Properties predicted by machine learning for known or invented materials.

Calculations on the (100) CdHg2Se3 surface (Cc, No. 9) with an ML model of the study of adsorption in HSE06 (starting from r2SCAN+rVV10's structures) yield a DFT-HSE06 adsorption energy of atomic oxygen of 2.65 eV.
With ML-RPBE, we obtain for the (001) Ti2OF5 surface (Pmna, No. 53) an OH adsorption energy (RPBE) of -0.51 eV.
With ML-r2SCAN meta-GGA, we obtain for the (12-32) CrZr3S6 surface (R-3, No. 148) a meta-GGA (r2SCAN) adsorption energy for *H of 0.09 eV.
With ML-r2SCAN meta-GGA, we obtain for the (103) PrNi2Sb2 surface (I4/mmm, No. 139) a meta-GGA (r2SCAN) adsorption energy for *H of 0.14 eV.
Calculations on the (0001) Zr2Mo3Co surface (P63/mmc, No. 194) with ML-RPBE yield a hydrogen adsorption energy calculated with the RPBE functional of -0.69 eV.
With ML-RPBE, we obtain for the (111) Co3Be2P2 surface (F-43m, No. 216) a nitrogen adsorption energy calculated with the RPBE functional of 0.12 eV.
Calculations on the (11-23) Pt3S4 surface (R-3m, No. 166) with ML-RPBE yield an OH adsorption energy (RPBE) of 0.45 eV.
Calculations on the (0001) Ni2Te3 surface (R-3m, No. 166) with an ML model of the study of adsorption in HSE06+D4 (starting from r2SCAN's structures) yield an energy of adsorption of hydrogen from D4-corrected HSE06 of 0.55 eV.